Estimates, from a fitted model

Take the ML-estimated transverse sound velocity of NiSn1.4Ge0.6P2 to be 2.8 km s⁻¹.